Surrogate-model predictions

hexagonal BN, Ca_B-P_B pair by ML-HSE06 -> association energy (neutral defects, positive = bound) 2.88 eV
sphalerite-type CdTe, Al_Cd-B_Cd pair by ML-HSE06 -> association energy (Al_Cd[1+] + B_Cd[1+] → (Al_Cd–B_Cd)[2+], positive = bound) -0.2 eV
diamond cubic Si in Fd-3m, Mn_i-N_i pair by estimated HSE06 (remark: shallow levels aren't counted) -> charge-state transition level (1+/0) referenced to the VBM 0.6 eV
fluorite-type NiSi2, diffusion of Ni-site Ba via Ni vacancies by surrogate r2SCAN -> migration barrier 3.57 eV
HfO2 in Pca21, interstitial Ni next to interstitial O by surrogate HSE06 -> association energy (Ni_i[2-] + O_i[2-] → (Ni_i–O_i)[4-], positive = bound) 0.28 eV
ordered ferroelectric Hf0.5Zr0.5O2, Mn_i diffusion, net charge +4 by ML-predicted r2SCAN -> migration barrier 2.47 eV
zinc-blende GaP in F-43m, Mg on Ga's site next to Nb on Ga's site by surrogate HSE06 -> association energy (Mg_Ga[1-] + Nb_Ga[1+] → (Mg_Ga–Nb_Ga)[0], positive = bound) 0.42 eV
wurtzite BeO, diffusion of O-site Te via O vacancies, doubly positive by estimated HSE06 -> migration barrier 3.63 eV